Machine-learning estimates, not calculations

Y3Al5O12, Bi_i carrying total charge +5, garnet by ML-predicted HSE06 → migration barrier 2.06 eV
low quartz (SiO2), substitutional carbon on the oxygen sublattice paired with calcium replacing a silicon atom by ML-HSE06 → complex binding energy with E_F at the conduction band's bottom -2.77 eV
rutile (TiO2), single Ni atom replacing Ti paired with substitutional Ga on the Ti site at nearest-neighbour distance by surrogate HSE06 → charge-neutral pair binding energy 0.35 eV
rutile GeO2, P_O-Mn_i complex by ML-predicted HSE06 (remark: shallow levels aren't counted) → transition level above valence band (+1/0) 2.99 eV
bulk hexagonal BN, W substituting for B as a nearest neighbour of Be substituting for B by estimated HSE06 (remark: shallow levels aren't counted) → +1/0 level, VBM-referenced 2.51 eV
β-Ga2O3, Zr on Ga's site next to interstitial Cl by ML-estimated HSE06 → Fermi-level-dependent binding energy at the conduction band's bottom 0.98 eV
bixbyite In2O3, C on O's site next to Ta on In's site by surrogate HSE06 (remark: shallow levels aren't counted) → energy of the +4/+2 transition above the valence band top 1.86 eV
diamond cubic Si (space group Fd-3m), 1NN complex of a single Zn atom replacing Si with an extra Fe atom between lattice sites by ML-HSE06 → binding energy with the Fermi level at mid-gap 1.3 eV
fluorite CaF2, 1NN complex of W on the Ca sublattice with Re occupying one Ca site by surrogate HSE06 (remark: shallow levels aren't counted) → energy of the +1/0 transition above the valence band top 6.52 eV
wurtzite AlN (space group P63mc), Cl_N-Ti_Al pair by ML-estimated HSE06 → binding energy (attraction positive) for Cl_N(0) + Ti_Al(-1) → Cl_N–Ti_Al(-1) 1.07 eV
monoclinic HfO2, complex of a Li atom occupying a Hf site and a Cr_i interstitial by estimated HSE06 (remark: shallow levels aren't counted) → ε(-2/-3) above the valence band maximum 4.77 eV
YOF (space group R-3m), migration of interstitial Ti, rhombohedral, charge +2 by surrogate r2SCAN → migration energy 1.83 eV
θ-Al2O3 (space group C2/m), extra, interstitial H atom beside C in place of one O atom by estimated HSE06 → defect-pair binding energy for C_O(-1) + H_i(+1) → C_O–H_i(0) 2.3 eV
4H-SiC, Al on Si's site next to Sb on C's site by surrogate HSE06 → pair binding energy (Al_Si(-1) + Sb_C(+1) → Al_Si–Sb_C(0)) 0.59 eV
monoclinic ZrO2 (space group P21/c), nearest-neighbor pair of N in place of one O atom and Ba in place of one Zr atom by ML-predicted HSE06 → binding energy (positive if they attract) (Ba_Zr(0) + N_O(+3) → Ba_Zr–N_O(+3)) 2.92 eV
HfZrO4 (space group Pc), Ga_Hf-Ge_Hf pair, an ordered alloy by estimated HSE06 → binding energy (positive if they attract) (Ga_Hf(-1) + Ge_Hf(0) → Ga_Hf–Ge_Hf(-1)) 0.32 eV
wurtzite GaN, nearest-neighbor pair of Sn at a Ga site and Cl on the N site by ML-estimated HSE06 (remark: shallow levels aren't counted) → thermodynamic charge transition level (+3/+1) from the valence band 2.13 eV
cuprite Cu2O, Hf atom at an interstitial site [+4] by ML-predicted r2SCAN → migration barrier 1.19 eV
zinc-blende GaAs, indium at a gallium site paired with tantalum replacing a gallium atom by estimated HSE06 (remark: shallow levels aren't counted) → thermodynamic +2/+1 level above the valence band 0.6 eV
zinc-blende CdTe, -1 state of Te-site F with an adjacent Te vacancy by ML-estimated HSE06 → activation energy for migration 1.76 eV
HfSiO4 (space group I41/amd), nearest-neighbour configuration of O at an interstitial site and the Fe-on-Hf substitution by surrogate HSE06 → binding energy of the complex formed via Fe_Hf(-1) + O_i(-2) → Fe_Hf–O_i(-3) -0.39 eV
In0.5Ga0.5As, with In and Ga in alternate (001) planes (the real alloy is mostly random), substitutional Ge on the Ga sublattice paired with Mo substituting for Ga by ML-HSE06 → pair binding energy for a Fermi level at the conduction band's bottom -0.02 eV
cassiterite (SnO2), Cl at a site normally held by O immediately neighbouring the Ga-on-Sn substitution by estimated HSE06 (remark: shallow levels aren't counted) → +1/0 charge-state transition energy above the VBM 0.62 eV
orthorhombic Si2N2O, interstitial Li beside F substituting for O by estimated HSE06 → binding energy for all-neutral constituents 4.1 eV